These calculated values have been blurred a little, so none is exact.

The predicted transition level above valence band (0/-2) for the (Hᵢ–Al_Ge) defect complex in alpha-quartz GeO₂ (remark: the host may rearrange around Al_Ge–H_i(-2); at or just beyond a band edge in HSE06), using approximate DFT-r2SCAN, is about 4.5 eV.
The approximate DFT-r2SCAN result for the segregation energy (from the interior of Si) of the Si₀.₅Ge₀.₅/Si(001) heterojunction with Al on an interfacial Ge or Si site (impurity sheet density 0.84×10¹⁴ cm⁻²) (remark: the alloy is an ordered stand-in) is about -0.29 eV.
The predicted electron barrier for a P6̄m2 TaN(101̄0)/F4̄3m SiGe(110) stack (remark: this method failed a lab check: a barrier's change between two metals on one substrate), using approximate r2SCAN+rVV10 with HSE06 band edges, is -0.15 eV.
Approximate DFT-r2SCAN | S substituting for Ge or Si at the Ge/Si(001) heterointerface (impurity sheet density 1.69×10¹⁴ cm⁻²) | segregation energy (from the interior of Ge) | about -0.1 eV
If you need the segregation energy (from the interior of GaN) for Mg incorporated on Al or Ga sites at the Al₀.₂₅Ga₀.₇₅N/GaN(0001) heterojunction interface (impurity sheet density 2.85×10¹⁴ cm⁻²), approximate DFT-r2SCAN gives about 0.0 eV.
The entry for In in place of Ge or Si at the interface of Ge on Si(110) (0.8×10¹⁴ per cm²) records the approximate DFT-r2SCAN segregation energy (from the interior of Si) as -0.4 eV.
